Surrogate-model predictions:

* Mg5Pt2O8 (space group P-4): ML-r2SCAN+U estimated bandgap energy 1.23 eV
* InGaP₂(001) (P-4m2) [zincblende (100)] covered by PtSi(100) (Pnma): ML-r2SCAN+rVV10 with HSE06 band edges (remark: this method failed a lab check) electron barrier height 0.97 eV
* Sc3Mg2BiS8 (space group R-3m): ML-DFT-r2SCAN electron band mass 0.90 m₀
* amorphous silicon lanthanum scandium oxynitride (Si₀.₆La₀.₂₉Sc₀.₁₁O₀.₉N₀.₆): ML-DFT-r2SCAN (remark: a learned potential made the glass) energy of formation per atom -2.47 eV per atom
* body-centered cubic molybdenum, dilute solid solution of cobalt: ML-DFT-r2SCAN impurity solution energy relative to its pure element 0.89 eV
* ordered In₀.₂Al₀.₈Sb (space group Imm2, No. 44), antisite Sb on the In sublattice (Sb_In): ML-DD-RSH-CAM (remark: further charges may be stable) (+1/0) donor level above the valence band 0.85 eV
* Zn3Be on amorphous ZrO2: ML-DFT-r2SCAN (remark: a learned potential made the glass) work of separation with slabs frozen at the interface geometry 1.64 J/m2
* Sc2N (space group R-3m): ML-DFT-r2SCAN electron-phonon resistivity at 300 K 28.6 micro-ohm cm